Surrogate-model predictions

Be(10-11) covered by GdSb(100) | ML-r2SCAN+rVV10 | work of separation 1.57 J/m²
MgGeP2(001) covered by VH2(110) | ML-r2SCAN+rVV10 (remark: this method failed a lab check: work of separation) | work of separation 1.73 J/m²
GaAsO4(0001) covered by hexagonal C(0001) | ML-r2SCAN+rVV10 (remark: this method failed a lab check: work of separation) | work of separation 0.35 J/m²
Li3P(10-10) covered by As(0001) | ML-r2SCAN+rVV10 (remark: this method failed a lab check: work of separation) | work of separation 0.35 J/m²
ZrIr3(111) covered by InBi(001) | ML-r2SCAN+rVV10 | work of separation 2.54 J/m²
YSi(001) covered by NdZn(110) | ML-r2SCAN+rVV10 | work of separation 1.93 J/m²
Ti2AlN(10-10) covered by Cu2SnTe3(010) | ML-r2SCAN+rVV10 | work of separation 1.32 J/m²
ThGe(100) covered by TaAs2(10-1) | ML-r2SCAN+rVV10 | work of separation 1.46 J/m²
Pm-3m NiAl(111) on Pm-3m ErMg(111) | ML-r2SCAN+rVV10 | work of separation 3.42 J/m²
P6/mmm TaB2(0001) on R-3m RbYS2(0001) | ML-r2SCAN+rVV10 (remark: this method failed a lab check: work of separation) | work of separation 0.42 J/m²
LaZn(110) covered by YB2(10-11) | ML-r2SCAN+rVV10 | work of separation 2.13 J/m²
Ba5Sb4(100) covered by ThRh3(100) | ML-r2SCAN+rVV10 (remark: this method failed a lab check: work of separation) | work of separation 2.85 J/m²
hexagonal CdSe(11-20) covered by NaErS2(0001) | ML-r2SCAN+rVV10 | work of separation 0.31 J/m²
ZrS(001) covered by CuSe2(010) | ML-r2SCAN+rVV10 | work of separation 0.71 J/m²
Zr5Te4(100) covered by Zr5Ge3(10-10) | ML-r2SCAN+rVV10 | work of separation 1.7 J/m²
Cu2ZnGeS4(110) covered by hexagonal C(0001) | ML-r2SCAN+rVV10 (remark: this method failed a lab check: work of separation) | work of separation 0.24 J/m²